crystal, symmetry, system, theory, remark, result
a-Ga0.9Si0.1O1.13N0.28 on a 4H-SiC substrate, -, -, ML-r2SCAN with hybrid band edges, a learned potential made the glass; this method failed a lab check, ΔE_c (Ga0.9Si0.1O1.13N0.28 relative to 4H-SiC) -0.89 eV
Al0.875Ga0.125As0.5P0.5/GaAs1−xPx (x = 0.75) interface on a (001) InP substrate, -, -, ML-HSE06 with spin–orbit coupling, this method failed a lab check, ΔE_v (Al0.875Ga0.125As0.5P0.5 relative to GaAs0.25P0.75) -0.44 eV
monolayer InSe on Ni(100), -, -, ML-r2SCAN+rVV10, -, energy per unit area to separate the interface into unrelaxed slabs 1.88 J m⁻²
β-Al0.25In0.5Ga1.25O3/β-Ga2O3 interface on a (001) β-Al1.25Ga0.75O3 substrate, -, -, an ML model of a dielectric-dependent hybrid with spin–orbit coupling, this method failed a lab check, ΔE_c (β-Ga2O3 relative to β-Al0.25In0.5Ga1.25O3) 0.32 eV
"Si(100) contacted by Yb3Ge5, with Ir segregation", -, -, ML-r2SCAN with HSE06 band edges, this method failed a lab check, electron Schottky barrier 0.25 eV
ScAs(100) (Fm-3m)/HfO2(001) (P42/nmc) Schottky contact, -, -, ML-r2SCAN+rVV10 with HSE06 band edges, this method failed a lab check, electron Schottky barrier 1.64 eV
AlRhZrO5, No. 7, -, ML-DFT (r2SCAN), -, E_f -2.65 eV/atom
Pd4Pt3In, C2/m, "neutral Pt vacancy, Pt-rich", ML-DFT (r2SCAN), -, defect formation energy 0.91 eV
TiSH, No. 59, (001) facet, ML-r2SCAN+rVV10, -, work function φ 4.55 eV
CdS(10-10) contacted by W2B, -, -, ML-DFT (r2SCAN), -, γ_int 1.83 J m⁻²
P-31m Ta2N(11-2-1) on Fd-3m Ca2Nb2O7(110), -, -, ML-r2SCAN+rVV10, this method failed a lab check, separation work 1.70 J m⁻²
ZnSe(110) contacted by NiAs2, -, -, ML-DFT (r2SCAN), -, γ_int 1.19 J m⁻²
TaNb on amorphous HfO2, -, -, ML-DFT (r2SCAN), a learned potential made the glass; this method failed a lab check, effective workfunction Φ_eff 3.74 eV
Li3Tl2Ge5Sb5Se15, No. 9, -, ML-hybrid DFT (HSE06), -, estimated bandgap 1.82 eV
InAs(100) contacted by Au2Ga, -, -, ML-r2SCAN with HSE06 band edges, this method failed a lab check, electron Schottky barrier -0.29 eV
ordered Na1.5Li1.5ScCl6, No. 230, -, ML-r2SCAN+U, -, elastic shear modulus 10.8 GPa
"amorphous boron silicon aluminum oxynitride (Si/(B+Si+Al) = 0.15, Al/(B+Si+Al) = 0.06, N/(N+O) = 0.5)", -, -, ML-r2SCAN+rVV10, a learned potential made the glass, volumetric mass density 2.17 g/cc
amorphous Si85Co15 oxynitride with 5% N, -, -, ML-r2SCAN+rVV10, a learned potential made the glass, ΔE_form -2.74 eV/atom
Co4NiRhSi2, P-4m2, -, ML-DFT (r2SCAN), -, incompressibility 228 GPa
Sc3TiNi8, R3m, -, ML-DFT (r2SCAN), -, incompressibility 165 GPa
Sc2WO6, No. 136, Zr(Sc) defect, ML-r2SCAN with HSE06 band edges, further charges may be stable, (+1/0) level relative to the valence band maximum 3.16 eV
Mg4Nb2O9(0001) (P-3c1)/BaF2(110) (Fm-3m), -, -, ML-r2SCAN+rVV10, this method failed a lab check, separation work 1.18 J m⁻²
Ba4PtTi2O10, No. 64, C(O) defect, ML-r2SCAN with HSE06 band edges, further charges may be stable, (+1/0) level relative to the valence band maximum 1.88 eV
amorphous Ge0.04Sb0.19Se0.77, -, -, ML-r2SCAN+rVV10, a learned potential made the glass, volumetric mass density 4.74 g/cc
amorphous B51C29Li20 oxide, -, -, ML-r2SCAN with HSE06's shift, a learned potential made the glass; this method failed a lab check, estimated optical band gap E_g from the Tauc plot 6.70 eV
Sr2AsPd4SN2, No. 139, -, ML-DFT (r2SCAN), -, incompressibility 112 GPa
ordered Ga0.25Al0.75N, No. 186, -, ML-hybrid DFT (HSE06), -, estimated bandgap 5.02 eV
"Fd-3m Co3O4(100) on R-3c Al2O3(0001), fit 3", -, -, ML-r2SCAN+rVV10, this method failed a lab check, separation work 2.24 J m⁻²
BaSr5HfTa4TiO18, P4/mmm, -, ML-DFT (r2SCAN), -, plasma energy 3.18 eV
ScAu2Zn2, No. 139, -, ML-DFT (r2SCAN), -, elastic shear modulus 23.1 GPa
LaPd5Si, No. 123, -, ML-DFT (r2SCAN), -, elastic shear modulus 44.8 GPa
Ba2Cr5SbO12, No. 2, (01-1) facet, ML-r2SCAN+U, -, γ_surf 1.10 J m⁻²